Estimates from a network trained on simulations for real and hypothetical materials (not calculations):

Q: What does ML-r²SCAN give for melt-quenched amorphous Ti–La–O (20.5 at.% Ti, 15.4 at.% La and 64.1 at.% O) (remark: a learned potential made the glass)?
A: The static dielectric constant is 25.6.

Task: estimate the ML-r²SCAN and HSE06 result for cubic Ta<sub>3</sub>HfCs<sub>2</sub>O<sub>9</sub>F<sub>3</sub> [P-43m].
Answer: static permittivity 24.2

Task: estimate the ML-HSE06 result for the (001) surface of BaAuScSe2S [Cmcm] (from the bulk band edges).
Answer: ionization potential 4.82 eV

Q: What does ML-r²SCAN give for the (103) surface of V5InGa2Ru6Rh [Immm]?
A: The work function is 4.27 eV.

Q: What does ML-r²SCAN give for Pd with Y in solid solution (550 K)?
A: The free energy of segregation to grain boundaries is -0.45 eV.

Q: What does ML-HSE06 give for amorphous Sr54Si34Ti12 oxide (remark: a learned potential made the glass)?
A: The estimated gap with tail states is 4.86 eV.

Task: estimate the ML-r²SCAN result for tetragonal In<sub>20</sub>Zn<sub>18</sub>YCa<sub>4</sub> [P-42m].
Answer: plasma frequency 3.94 eV

Task: estimate the ML-HSE06 result for tetragonal Au<sub>2</sub>BaS<sub>2</sub>(001) [I4<sub>1</sub>/amd] (from the bulk band edges).
Answer: ionization potential 5.16 eV

Q: What does ML-HSE06 + SOC give for the junction between CdSe and In<sub>x</sub>Ga<sub>1−x</sub>As (x = 0.5) on a (001) GaAs<sub>0.8125</sub>Sb<sub>0.1875</sub> substrate (remark: this method failed a lab check)?
A: The hole barrier from the first layer into the second is -0.72 eV.

Task: estimate the ML-r²SCAN result for Ba20Ta8O39 [C2].
Answer: estimated band gap 0.11 eV

Task: estimate the ML-HSE06 + SOC result for Ge/In0.3125Al0.0625Ga0.625P on GaAs(110) (remark: this method failed a lab check).
Answer: hole barrier from the first layer into the second 1.01 eV

Q: What does ML-r²SCAN give for orthorhombic NbSc<sub>2</sub>N<sub>3</sub>(010) [Pnma]?
A: The surface energy is 1.43 J/m².